These calculated values have been blurred a little, so none is exact.

Method: approximate HSE06; property: complex binding energy (positive = bound) for neutral pair from neutral constituents; structure: a pair made of the vacancy and a substitutional N dopant in diamond-cubic Ge; value: 1.84 eV.
Our approximate r²SCAN+rVV10 with HSE06 band edges estimate of the valence band offset of the bottom layer with respect to the top layer for a MoSi₂N₄/BiI₃ heterobilayer (remark: this method failed a lab check: barrier for holes) is about -0.57 eV.
We report the approximate HSE06 highest transition state energy for dopant hopping for Va_Ga-mediated In_Ga diffusion in wurtzite GaN (P6₃mc, No. 186, -3 charge state) as 1.13 eV.
The (1-/2-) double acceptor level above the valence band obtained with approximate r2SCAN for a pair made of a vacant W site and a vacant S site in 2H-S₂W (remark: a lower state of v_S–v_W(-1) may be missing) is about 0.72 eV.
The approximate dielectric-dependent hybrid+SOC value of the valence band offset of the first layer with respect to the second layer for the junction between β-(Al₀.₂₅Ga₀.₇₅)₂O₃ and β-Al₀.₅In₀.₂₅Ga₁.₂₅O₃ on a (001) β-Al₀.₅Ga₁.₅O₃ substrate (remark: this method failed a lab check: barrier for holes) is about 0.11 eV.
Approximate r2SCAN puts the (1-/2-) double acceptor level above the valence band for a pair made of Zr-site Y and Zr-site Ti in baddeleyite (O₂Zr) at about 3.41 eV.
